Estimated by a model fitted to DFT

According to estimated r²SCAN+rVV10, LaPd3(111) (Pm-3m) covered by NbRu(111) (P4/mmm) has a work of separation of 3.32 J/m². At the estimated r²SCAN+rVV10 level, SrSn(010) (Cmcm) covered by Pd2B(010) (Pnnm) shows a work of separation of 2.12 J/m². According to estimated r²SCAN+rVV10, Zr5Si3(10-10) (P63/mcm) covered by Pd(110) (Fm-3m) has a work of separation of 5.24 J/m². At the estimated r²SCAN+rVV10 level, ScF3(100) (Pm-3m) covered by In4Se3(010) (Pnnm) shows a work of separation of 0.27 J/m². According to estimated r²SCAN+rVV10, Y2BiO2(101) (I4/mmm) covered by TmAu(100) (Pm-3m) has a work of separation of 2.07 J/m². At the estimated r²SCAN+rVV10 level, CrO2(110) (P42/mnm) covered by NdSe(100) (Fm-3m) shows a work of separation of 3.08 J/m². According to estimated r²SCAN+rVV10, AgI(110) (F-43m) covered by TaB2(10-11) (P6/mmm) (remark: this method failed a lab check: work of separation) has a work of separation of 0.76 J/m². According to estimated r²SCAN+rVV10, NaNO3(0001) (R-3c) covered by AlB2(0001) (P6/mmm) (remark: this method failed a lab check: work of separation) has a work of separation of 3.1 J/m².